Machine-learning estimates, not calculations

[ML-estimated r2SCAN] fluorite-type calcium fluoride (Fm-3m), Ta(i) diffusion, q=+3: migration barrier = 2.36 eV
[ML-predicted r2SCAN] corundum alumina (R-3c), Au(i) diffusion, q=+2: migration barrier = 2.17 eV
[ML-r2SCAN] orthorhombic disilicon dinitride oxide (Cmc21), C(i) diffusion, q=0: migration barrier = 1.95 eV
[ML-estimated r2SCAN] orthorhombic yttrium fluoride (Pnma), Sn(i) diffusion, q=+4: migration barrier = 2.18 eV
[surrogate HSE06] garnet YAG (Ia-3d), Ta(i) diffusion, q=+2: migration barrier = 1.39 eV
[surrogate r2SCAN] anatase titanium dioxide (I41/amd), Ni(i) diffusion, q=0: migration barrier = 0.59 eV
[ML-estimated HSE06] SiC (F-43m), Ca migration by the vacancy mechanism, 3C, on Si's site, paired with a vacancy of Si, charge +2: migration barrier = 5.29 eV
[ML-r2SCAN] zinc-blende ZnS (F-43m), La(i) diffusion, q=+3: migration barrier = 1.31 eV
[surrogate r2SCAN] bixbyite scandium oxide (Ia-3), scandium-vacancy-assisted migration of scandium-site hafnium, q=-2: migration barrier = 3.22 eV
[ML-estimated HSE06] wurtzite beryllium oxide (P63mc), In(i) diffusion, q=+1: migration barrier = 1.08 eV
[ML-predicted HSE06] monoclinic hafnium oxide (P21/c), hafnium-vacancy-assisted migration of hafnium-site boron, q=-5: migration barrier = 2.33 eV
[ML-estimated HSE06] zinc-blende indium phosphide (F-43m), Zr(i) diffusion, q=0: migration barrier = 1.36 eV
[surrogate r2SCAN] TaN (P-6m2), Cr migration by the vacancy mechanism, WC-type, on N's site, paired with a vacancy of N: migration barrier = 4.82 eV
[ML-predicted r2SCAN] diamond-cubic germanium (Fd-3m), germanium-vacancy-assisted migration of germanium-site iodine, q=+2: migration barrier = 1.58 eV
[ML-predicted r2SCAN] zinc-blende gallium arsenide (F-43m), Ta(i) diffusion, q=+2: migration barrier = 1.89 eV
[ML-predicted r2SCAN] β-silicon nitride (P63/m), C(i) diffusion, q=-2: migration barrier = 1.05 eV
[surrogate r2SCAN] monoclinic zirconia (P21/c), Co(i) diffusion, q=+3: migration barrier = 3.42 eV
[ML-estimated r2SCAN] β-gallium oxide (C2/m), gallium-vacancy-assisted migration of gallium-site lanthanum, q=-3: migration barrier = 2.33 eV
[surrogate r2SCAN] wurtzite gallium nitride (P63mc), nitrogen-vacancy-assisted migration of nitrogen-site fluorine, q=+1: migration barrier = 3.98 eV
[ML-estimated r2SCAN] α-quartz silica (P3221), H(i) diffusion, q=+1: migration barrier = 0.51 eV
[ML-r2SCAN] bixbyite indium oxide (Ia-3), P(i) diffusion, q=-1: migration barrier = 1.69 eV
[ML-HSE06] zinc-blende ZnSe (F-43m), P(i) diffusion, q=+1: migration barrier = 0.8 eV
[surrogate r2SCAN] cuprite cuprous oxide (Pn-3m), As(i) diffusion, q=+3: migration barrier = 0.77 eV
[surrogate HSE06] zinc-blende cadmium telluride (F-43m), He(i) diffusion, q=+2: migration barrier = 0.71 eV
[ML-predicted HSE06] bixbyite yttrium oxide (Ia-3), B(i) diffusion, q=+1: migration barrier = 1.57 eV
[ML-predicted r2SCAN] ordered zinc-blende GaInAs2 (P-4m2), Pd(i) diffusion, q=+1: migration barrier = 0.29 eV
[ML-estimated HSE06] zinc-blende ZnTe (F-43m), Ti(i) diffusion, q=+4: migration barrier = 1.47 eV
[ML-estimated r2SCAN] diamond-cubic silicon (Fd-3m), Cr(i) diffusion, q=+2: migration barrier = 0.89 eV
[ML-r2SCAN] diamond-cubic carbon (Fd-3m), Zn(i) diffusion, q=+2: migration barrier = 1.51 eV
[ML-HSE06] bulk 2H-molybdenum disulfide (P63/mmc), Ni(i) diffusion, q=+2: migration barrier = 1.06 eV
[ML-HSE06] rutile germanium dioxide (P42/mnm), Se(i) diffusion, q=-2: migration barrier = 0.81 eV
[ML-r2SCAN] bulk 2H-tungsten disulfide (P63/mmc), Sn(i) diffusion, q=+2: migration barrier = 1.46 eV